Estimates, from a fitted model

Each compound, then its ML-estimated formation enthalpy [eV/atom]
Cd(AlF4)2 = -3.46
Cmcm Ce2Si = -0.59
Ga2Pd = -0.51
SnZnCo2Te4 = -0.26
Pd15Cr2Mn9Ti = -0.36
SiMn2 = -0.33
NbSi = -0.64
In7O12 = -1.86